Surrogate-model predictions

{"formula": "3C-SiC", "case": "+1 state of substitutional Co on the Si sublattice diffusing with a Si vacancy", "xc": "ML-r2SCAN", "migration energy [eV]": 5.49}